ML-r²SCAN+rVV10 gives a CaVHO$_{4}$(1$\bar{2}$1) slab (P1) an E$_{vac}$ − E$_{VBM}$ of 7.2 eV.

ML-r²SCAN gives a RbKCO$_{3}$(111) slab (C2/c) an E$_{vac}$ − E$_{VBM}$ of 3.8 eV.

ML-r²SCAN+rVV10 gives a LiCuAlBS$_{4}$(01$\bar{1}$) slab (P$\bar{1}$) an E$_{vac}$ − E$_{VBM}$ of 5.3 eV.

ML-r²SCAN+rVV10 predicts that a Cs$_{7}$RbBa$_{4}$Nb$_{4}$Se$_{20}$(101) slab (P2$_{1}$2$_{1}$2$_{1}$) has an E$_{vac}$ − E$_{VBM}$ of 3.9 eV.

ML-r²SCAN predicts that a Ba$_{3}$InN$_{3}$(010) slab (Cmcm) has an E$_{vac}$ − E$_{VBM}$ of 2.6 eV.

ML-r²SCAN gives a zircon-type NbBO$_{4}$(103) slab an E$_{vac}$ − E$_{VBM}$ of 7.7 eV.

ML-r²SCAN predicts that a Tl$_{2}$Zn$_{3}$Se$_{4}$(101) slab (Ibam) has an E$_{vac}$ − E$_{VBM}$ of 5.2 eV.

ML-r²SCAN gives a Dy$_{2}$NiPtO$_{6}$(11$\bar{3}$) slab (P2$_{1}$/c) (remark: 4f levels left out) an E$_{vac}$ − E$_{VBM}$ of 5.5 eV.